Surrogate-model predictions

compound	system	method	pair binding energy (Be_Hf(-2) + Y_Hf(-1) → Be_Hf–Y_Hf(-3)) [eV]
monoclinic HfO2	Be substituting for Hf adjacent to a single Y atom replacing Hf	ML-HSE06	-0.08